CrNiRu3 (P21/m) was studied in ML-PBEsol, where its intrinsic resistivity at 300 K equals 41 μΩ-cm.

a-Zr₀.₉₂Al₀.₀₈O₁.₄₀₁N₀.₃₇₂ was studied in ML-r²SCAN (remark: a learned potential made the glass), where its dielectric constant κ (static) equals 26.